Neither calculated nor measured, every value below is a machine-learned model's estimate of what the named method would find. Some random noise has been added.

The estimated r2SCAN value of the solute segregation energy (energy with the dopant at its preferred interface site less that with it in the semiconductor) for substitutional Zn on the Si site at the interface that Si(001) forms with Ta2Ni (remark: an idealized interface) is -1.71 eV.
Within the estimated r2SCAN approximation, the interface segregation energy (lowest-energy interface site minus semiconductor bulk site) for Zn on the Si sublattice at an interface site in the Al/SiGe(001) stack (remark: an idealized interface) takes the value -0.19 eV.
For the segregation energy (dopant energy at the best interface site minus that inside the semiconductor) for the PdSi/Ge(001) heterointerface hosting S at a site normally held by Ge (remark: an idealized interface), the estimated r2SCAN value is -2.4 eV.
Property: segregation energy (energy change on moving the dopant from inside the semiconductor to its most stable interface site); system: an extra Cl atom between lattice sites sitting between the YPb2 film and the Si(111) surface (remark: an idealized interface); estimated r2SCAN value: about -5.6 eV.
As for H at an interstitial site at the buried interface of Zr-covered Si(111) (remark: an idealized interface), the best-site segregation energy with estimated r2SCAN comes out at -2.5 eV.
Based on estimated r2SCAN, the minimum segregation energy (interface minus semiconductor interior, at the most favourable site) for the Au_i defect sitting between the amorphous Sc0.9Al0.1O1.5 film and the Si(001) surface (remark: an idealized interface; a learned potential made the glass) is estimated at about -1.0 eV.
The estimated r2SCAN prediction for the segregation energy (final minus initial energy as the dopant leaves the semiconductor interior for the best interface site) of the Mo3Si/Si(110) interface with the Li interstitial (remark: an idealized interface) is -0.85 eV.
Entry for an interstitial Ru atom at the plane of contact between IrGe and SiGe(110) (remark: an idealized interface): estimated r2SCAN best-site segregation energy = -2.5 eV.
At the estimated r2SCAN level, the best-site segregation energy (interface minus semiconductor interior) for substitutional N on the Si site at the interface of TiPt3 on Si(001) (remark: an idealized interface) is about -1.89 eV.
Within the estimated r2SCAN approximation, the solute segregation energy (energy with the dopant at its preferred interface site less that with it in the semiconductor) for an extra Cu atom between lattice sites at the Si(001) face beneath a layer of TiAl2 (remark: an idealized interface) takes the value -1.1 eV.
The estimated r2SCAN data give the dopant segregation energy for a single Ni interstitial where amorphous HfO2 meets Ge(001) (remark: an idealized interface; a learned potential made the glass) as 0.29 eV.
